# A fitted model's guesses

crystal; space group; theory; result
a-Si21Te22Se19S38 (at.%); -; an ML model of a learned potential; mass density 3.11 g cm⁻³
Sn4NS; C2/m; ML-r²SCAN; modulus of elasticity in shear 16.5 GPa
NpAs; Fm-3m; ML-PBEsol; electron-phonon resistivity at 300 K 27.1 μΩ·cm
Ag3As2O8; P1; ML-r²SCAN; average electron effective mass 3.4 m0